{"formula": "orthorhombic Mg3MnCu4", "sg": "Cmmm", "xc": "ML-r²SCAN", "solar absorptivity of the opaque material [%]": 24.9}
{"formula": "beta-K2SO4-type Rb2ZnBr4", "xc": "ML-r2SCAN + SOC", "k-linear spin-splitting coefficient of the valence band [eV Å]": 0.0000}
{"formula": "Si0.56Zn0.31Sc0.13O1.625 glass", "xc": "ML-r2SCAN+rVV10", "remark": "a learned potential made the glass", "average cation coordination number": 4.23}
{"formula": "ZnSiSb2", "sg": "R3m", "xc": "ML-r²SCAN", "single-crystal elastic constant C13 [GPa]": 29}
{"formula": "orthorhombic YAgS2", "sg": "P212121", "case": "Zr substituting for Y, at the chemical potential limit most favorable to the defect", "xc": "ML-r2SCAN with HSE06 band edges", "remark": "further charges may be stable", "energy of formation for net charge 0 with the electron chemical potential at the VBM [eV]": 1.35}
{"formula": "orthorhombic MoV2C", "sg": "Pnma", "xc": "ML-r²SCAN", "energy of the lowest non-ferromagnetic order relative to the ferromagnetic state [meV per magnetic atom]": 0}
{"formula": "RbCe2Se3", "sg": "P63/mmc", "xc": "ML-r2SCAN+rVV10", "Im ε_inter at ħω = 0.5 eV": 8.8}
{"formula": "hexagonal Zr5AuSb3", "sg": "P63/mcm", "xc": "ML-r²SCAN", "AU": 0.111}
{"formula": "monoclinic Si7H4CdN4O3", "sg": "P21/c", "xc": "ML-HSE06", "predicted SOC-corrected band gap [eV]": 3.98}
{"formula": "ErAs", "sg": "Cm", "xc": "ML-r²SCAN", "mean imaginary part of the interband dielectric function from 800 to 2500 nm": 5.9}
{"formula": "orthorhombic ordered Sn0.75Ge0.25", "sg": "Pnma", "xc": "ML-r²SCAN", "absorption cross section per unit volume of a small sphere in water from 700 to 1350 nm [μm²/μm³]": 2.76}
{"formula": "monoclinic Hf5Te6", "sg": "C2/m", "xc": "ML-r2SCAN+rVV10", "bare intraband plasma frequency ħω_p [eV]": 2.19}